* Cd4Se3S (Pmn2_1), Se-on-Cd antisite, in the growth environment that most promotes this defect: ML-r2SCAN+rVV10 with HSE06 band edges (remark: further charges may be stable) charge-state +1 formation energy (EF at the VB maximum) 1.0 eV
* InSb (P6_3mc), Sn incorporated on the In sublattice, in the growth environment that most promotes this defect: ML-r2SCAN+rVV10 with HSE06 band edges (remark: further charges may be stable) charge-state +1 formation energy (EF at the VB maximum) 0.0 eV
* Ba3Nb2V4O18 (P-31m), W on Nb's site, in the growth that favours it most: ML-r2SCAN with HSE06 band edges (remark: further charges may be stable) charge-state +1 formation energy (EF at the VB maximum) -3.3 eV
* LiErS2 (R-3m), Li interstitial, in the growth environment that most promotes this defect: ML-r2SCAN with HSE06 band edges (remark: further charges may be stable) charge-state +1 formation energy (EF at the VB maximum) -2.1 eV
* GaSc2N3 (Cc), Si incorporated on the Sc sublattice, in the growth environment that most promotes this defect: ML-r2SCAN with HSE06 band edges (remark: further charges may be stable) charge-state +1 formation energy (EF at the VB maximum) -2.3 eV
* OsSb2 (Pnnm), interstitial H, in the growth that favours it most: ML-r2SCAN with HSE06 band edges (remark: further charges may be stable) charge-state +1 formation energy (EF at the VB maximum) 0.6 eV
* BaZnAsF (P4/nmm), interstitial Li atom, in the growth environment that most promotes this defect: ML-r2SCAN with HSE06 band edges (remark: further charges may be stable) charge-state +1 formation energy (EF at the VB maximum) -0.1 eV
* Ca2Sb2O7 (C2/m), F incorporated on the O sublattice, in the growth environment that most promotes this defect: ML-r2SCAN with HSE06 band edges (remark: further charges may be stable) charge-state +1 formation energy (EF at the VB maximum) -2.0 eV
* Ba2Bi2O5 (P2_1/c), F incorporated on the O sublattice, in the growth environment that most promotes this defect: ML-r2SCAN with HSE06 band edges (remark: further charges may be stable) charge-state +1 formation energy (EF at the VB maximum) -1.3 eV
* Be2GeSiAs4 (I-4), Al incorporated on the Be sublattice, in the growth environment that most promotes this defect: ML-r2SCAN with HSE06 band edges (remark: further charges may be stable) charge-state +1 formation energy (EF at the VB maximum) -0.2 eV
* CuInGeSe4 (I-4), Al incorporated on the Ge sublattice, in the growth environment that most promotes this defect: ML-r2SCAN+rVV10 with HSE06 band edges (remark: further charges may be stable) charge-state +1 formation energy (EF at the VB maximum) 1.2 eV
* Zn5Te4Se (Imm2), Se vacancy, in the growth environment that most promotes this defect: ML-r2SCAN+rVV10 with HSE06 band edges (remark: further charges may be stable) charge-state +1 formation energy (EF at the VB maximum) 1.6 eV
* half-Heusler TaRuSb, interstitial H atom, in the growth environment that most promotes this defect: ML-r2SCAN with HSE06 band edges (remark: further charges may be stable) charge-state +1 formation energy (EF at the VB maximum) 0.7 eV
* GeO2 (Pbcn), N incorporated on the O sublattice, in the growth environment that most promotes this defect: ML-r2SCAN with HSE06 band edges (remark: further charges may be stable) charge-state +1 formation energy (EF at the VB maximum) 1.6 eV
* CaH2 (Pnma), Pt incorporated on the Ca sublattice, in the growth environment that most promotes this defect: ML-r2SCAN with HSE06 band edges (remark: further charges may be stable) charge-state +1 formation energy (EF at the VB maximum) 1.9 eV
* Cs2Te3 (Cmc2_1), F incorporated on the Te sublattice, in the growth environment that most promotes this defect: ML-r2SCAN+rVV10 with HSE06 band edges (remark: further charges may be stable) charge-state +1 formation energy (EF at the VB maximum) 0.5 eV
* IrAs3 (Im-3), Mg on As's site, in the growth that favours it most: ML-r2SCAN with HSE06 band edges (remark: further charges may be stable) charge-state +1 formation energy (EF at the VB maximum) 2.4 eV
* Cu2MgSiS4 (Pmn2_1), Hf incorporated on the Cu sublattice, in the growth environment that most promotes this defect: ML-r2SCAN with HSE06 band edges (remark: further charges may be stable) charge-state +1 formation energy (EF at the VB maximum) 2.8 eV
* Rb2WO4 (C2/m), interstitial H atom, in the growth environment that most promotes this defect: ML-r2SCAN with HSE06 band edges (remark: further charges may be stable) charge-state +1 formation energy (EF at the VB maximum) -2.0 eV
* LaGdBi10O18 (Cm), interstitial O, in the growth that favours it most: ML-r2SCAN with HSE06 band edges (remark: further charges may be stable) charge-state +1 formation energy (EF at the VB maximum) 1.0 eV
* RbNdMo2O8 (Pbcn), F on O's site, in the growth that favours it most: ML-r2SCAN with HSE06 band edges (remark: further charges may be stable) charge-state +1 formation energy (EF at the VB maximum) -2.5 eV
* HgZn2Se3 (Cc), F incorporated on the Se sublattice, in the growth environment that most promotes this defect: ML-r2SCAN+rVV10 with HSE06 band edges (remark: further charges may be stable) charge-state +1 formation energy (EF at the VB maximum) 0.2 eV
* Ba2GaNbO6 (Fm-3m), Cl on O's site, in the growth that favours it most: ML-r2SCAN with HSE06 band edges (remark: further charges may be stable) charge-state +1 formation energy (EF at the VB maximum) -0.4 eV
* Cu3NbTe4 (P-43m), Br on Te's site, in the growth that favours it most: ML-r2SCAN with HSE06 band edges (remark: further charges may be stable) charge-state +1 formation energy (EF at the VB maximum) 0.4 eV